crystal  theory  unrelaxed work of separation [J/m²]
NiSi2 (111)/1L-antimonene contact  ML-r2SCAN+rVV10  0.79
Pd (100)/1L-PtS2 contact  ML-r2SCAN+rVV10  1.88
RuO2 (110)/1L-MoSe2 contact  ML-r2SCAN+rVV10  0.42
TaN (110)/1L-arsenene contact  ML-r2SCAN+rVV10  3.05
monolayer HfS2 on Rh(111)  ML-r2SCAN+rVV10  1.64
In (001)/1L-PdSe2 contact  ML-r2SCAN+rVV10  0.68
Mo (110)/1L-InSe contact  ML-r2SCAN+rVV10  4.13
TaN (110)/1L-SnS contact  ML-r2SCAN+rVV10  3.93
As (01-12)/1L-PtTe2 contact  ML-r2SCAN+rVV10  0.38
monolayer phosphorene on Ti3C2Cl2  ML-r2SCAN+rVV10  0.26
ZrTe2/1L-WSi2N4 contact  ML-r2SCAN+rVV10  0.27
monolayer WSe2 on Rh(111)  ML-r2SCAN+rVV10  1.26
ZrSiTe/1L-ZrS2 contact  ML-r2SCAN+rVV10  0.26
ZrSiSe/1L-WSi2N4 contact  ML-r2SCAN+rVV10  0.31
Co (10-10)/1L-MoSi2N4 contact  ML-r2SCAN+rVV10  0.55
Pt (100)/1L-HfSe2 contact  ML-r2SCAN+rVV10  1.46
monolayer Sb2Te3 on Zn(10-10)  ML-r2SCAN+rVV10  0.45
W (110)/1L-BiOI contact  ML-r2SCAN+rVV10  0.79
monolayer phosphorene on TaS2  ML-r2SCAN+rVV10  0.33
NiAl (110)/1L-WSe2 contact  ML-r2SCAN+rVV10  0.57
Ti2CCl2/1L-WSe2 contact  ML-r2SCAN+rVV10  0.29
Ru (0001)/1L-ZrS3 contact  ML-r2SCAN+rVV10  2.99
NiAl (110)/1L-h-BN contact  ML-r2SCAN+rVV10  0.30
Zn (10-10)/1L-PdS2 contact  ML-r2SCAN+rVV10  0.44
TiS2/1L-SnSe2 contact  ML-r2SCAN+rVV10  0.24
monolayer PtTe2 on NiAl(110)  ML-r2SCAN+rVV10  1.08
Au (110)/1L-ZrS3 contact  ML-r2SCAN+rVV10  0.71
Td-WTe2/1L-BiOBr contact  ML-r2SCAN+rVV10  0.21
Mg (0001)/1L-WS2 contact  ML-r2SCAN+rVV10  0.46
Y (0001)/1L-SnS2 contact  ML-r2SCAN+rVV10  8.66
Rh (110)/1L-SnS contact  ML-r2SCAN+rVV10  3.75
Pd (111)/1L-ZrNCl contact  ML-r2SCAN+rVV10  0.49